WC-type MoP (10-11)/tetragonal AlInAs₂ (100) [zincblende (110)] interface by ML-r²SCAN+rVV10 (remark: this method failed a lab check) => interfacial work of separation 1.97 J m-2
Ag₂CdSnSeS₃ (Cm), F-on-Se substitution (FSe), in the growth that favours it most by ML-r²SCAN+rVV10 with HSE06 band edges (remark: further charges may be stable) => defect formation energy at mid-gap 1.06 eV
RbY₂InSe₄(02-21) (R-3m) by ML-r²SCAN+rVV10 => ionisation energy 4.22 eV
TiMo₂C₃ (P6₃/mmc) by ML-DFT-r2SCAN => modulus of rigidity (G) 222 GPa
zircon-type HfSiO₄ (110)/trigonal Ge₂Sb₂Te₅ (0001) interface, fit 2 by ML-r²SCAN+rVV10 (remark: this method failed a lab check) => interfacial work of separation 0.23 J m-2
Ca₄Ge₂Bi₆Se₁₅ (P-43m) by ML-r²SCAN+rVV10 => modulus of rigidity (G) 13.5 GPa
W₃Ir/a-SiO₂ by ML-DFT-r2SCAN (remark: a learned potential made the glass) => ideal work of separation with unrelaxed surfaces 1.58 J m-2
LaGa₂ contact on GaSb (100) by ML-DFT-r2SCAN => γ_int 0.18 J m-2
OsTi (Pm-3m), (110) surface by ML-DFT-r2SCAN => workfunction 4.71 eV
GaS monolayer on a Bi (01-12) electrode by ML-r²SCAN+rVV10 with HSE06 band edges (remark: this method failed a lab check) => electron Schottky barrier 0.62 eV
hexagonal CrSb (10-11)/cubic KCl (100) interface, fit 2 by ML-r²SCAN+rVV10 (remark: this method failed a lab check) => interfacial work of separation 0.50 J m-2
FeCoB metallic glass (atomic ratio Fe:Co:B = 70:17:13) by ML-DFT-r2SCAN (remark: a learned potential made the glass; the modulus is about 15% above a fully relaxed glass's) => tensile modulus 162 GPa
In₀.₅Al₀.₁₂₅Ga₀.₃₇₅P/GaAs₀.₅₆₂₅Sb₀.₄₃₇₅ heterostructure, coherently strained to (001)-oriented In₀.₅Ga₀.₅P by ML-HSE06 + spin-orbit coupling (remark: this method failed a lab check) => CBO (GaAs₀.₅₆₂₅Sb₀.₄₃₇₅ relative to In₀.₅Al₀.₁₂₅Ga₀.₃₇₅P) -0.09 eV
InP/In₀.₇₅Ga₀.₂₅As₀.₆₂₅P₀.₃₇₅ heterostructure, coherently strained to (001)-oriented MgS₀.₃₁₂₅Se₀.₆₈₇₅ by ML-HSE06 + spin-orbit coupling (remark: this method failed a lab check) => CBO (In₀.₇₅Ga₀.₂₅As₀.₆₂₅P₀.₃₇₅ relative to InP) -0.23 eV
AlS (Pnnm) by ML-DFT-r2SCAN => predicted energy band gap 2.16 eV
Th₇Sc₂Be₇Zn₃N₁₈ (P-1), at 300 K by ML-DFT-r2SCAN => lattice thermal conductivity κ_l in the absence of isotopic disorder 3.20 W m-1 K-1
MoSeO6 (R-3) by ML-r²SCANh => predicted energy band gap 2.44 eV
HoMgPd(121) (Pnma) by ML-DFT-r2SCAN => workfunction 3.54 eV
Ba3YIn4 (P2/m) by ML-DFT-r2SCAN => modulus of rigidity (G) 15.7 GPa
Mn₂AuS₃ (Ibam) by ML-r²SCAN+rVV10 => electron band mass 1.39 m_0
K₀.₅Ag₀.₅Ta₀.₇₅Nb₀.₂₅O₃/La₀.₅Bi₀.₅ScO₃ heterostructure, coherently strained to (001)-oriented PbSnO₃ by an ML model of a dielectric-dependent hybrid + spin-orbit coupling (remark: this method failed a lab check) => VBO (K₀.₅Ag₀.₅Ta₀.₇₅Nb₀.₂₅O₃ relative to La₀.₅Bi₀.₅ScO₃) -0.43 eV
a-GeSiTeSe (atomic ratio Ge:Si:Te:Se = 58:10:15:17) by ML-r²SCAN+rVV10 (remark: a learned potential made the glass) => tensile modulus 47.6 GPa
Pnma BaSi2O5(100) on P213 ZrOS(110) by ML-r²SCAN+rVV10 with HSE06 band edges => VBO (BaSi₂O₅ relative to ZrOS) -1.21 eV
Rb₃Ac₂AuS₄ (P2/m) by ML-r²SCAN+rVV10 => formation energy from the elements -1.79 eV/atom